| Compound | Space group | Method | Remark | Result |
|---|---|---|---|---|
| CuAu(101) on Al-ended LiAlO2(101) (γ-LiAlO2 structure) | - | ML-r2SCAN+rVV10 with HSE06 band edges | - | n-SBH 3.50 eV |
| ZnSeF₆ | P3̄1c | ML-HSE06 hybrid DFT | - | estimated band gap Eg 5.48 eV |
| La₂Si₃SeO₈ | P3₁21 | ML-DFT-LDA | - | incompressibility 115 GPa |
| amorphous S29Ge46Te25 | - | ML-r2SCAN+rVV10 | a learned potential made the glass | Young's modulus E 29.7 GPa |